# Surrogate-model predictions for real and hypothetical materials (not first-principles results)

Crystal & Symmetry & Method & Remark & Result \\
\hline
TiAl₂Zn₄Pd₃Rh₁₁ & No. 12 & ML-r2SCAN & - & rms Fermi velocity ⟨v_F²⟩^(1/2) 2.95 ×10⁵ m/s \\
C2/m NbAs2(20-1) on P63mc ZnO(10-10) & - & ML-r2SCAN+rVV10 with HSE06 band edges & this method failed a lab check & p-type SBH 2.43 eV \\
Mn3CoAl4 & Im-3m & ML-r2SCAN & - & volume-specific absorption cross-section σ_abs/V of a small sphere in H₂O (700–1350 nm) 6.81 μm²/μm³ \\
Y3Ga12Al & P4/mmm & ML-r2SCAN & - & CIELAB lightness L* 90.3 \\
tetragonal InGaAs₂ (100) [zincblende (110)] with a rhombohedral KErS₂ (101̄4) overlayer, lattice match 3 & - & ML-r2SCAN+rVV10 with HSE06 band edges & 4f levels left out & conduction band offset of the film with respect to the substrate 1.19 eV \\
Sn₃SeS₂ & No. 71 & ML-r2SCAN+rVV10 & - & estimated energy gap including spin-orbit interaction 0.00 eV \\
hexagonal Nb₅N₆ (0001)/M'-GdTaO₄ (001) junction, lattice match 3 & - & ML-r2SCAN+rVV10 & - & closest atomic contact across the interface 2.02 Å \\
ScRhPtAu & No. 47 & ML-r2SCAN & - & ρ_calc 14.1 g/cm3 \\
Y₂Zn₂O₇ & No. 38 & ML-r2SCAN+U and HSE06 & - & maximum thickness-shear electromechanical coupling coefficient k² 5.9 % \\
Pb2B2O5 & P1 & ML-r2SCAN & - & cv at 298 K 0.290 kJ/(kg K) \\
SrMnWO₅ & No. 164 & ML-r2SCAN+U & - & largest site-resolved magnetic moment 4.1 Bohr magnetons \\
LiNO3 & Pbca & ML-r2SCAN shifted to the HSE06 gap & - & optical absorption edge at 10 μm⁻¹ (direct transitions only) 6.30 eV \\